Estimated by a model fitted to DFT

| compound | space group | system | functional | result |
|---|---|---|---|---|
| wurtzite AlN | - | nearest-neighbor pair of Ga on the Al site and an As atom occupying a N site | ML-predicted HSE06 | pair binding energy for a Fermi level at the valence band's top 0.4 eV |
| bixbyite In2O3 | Ia-3 | complex of one Zr atom in place of a host In atom and one Cr atom in an interstitial position at nearest-neighbour separation | ML-predicted HSE06 | neutral binding energy 0.13 eV |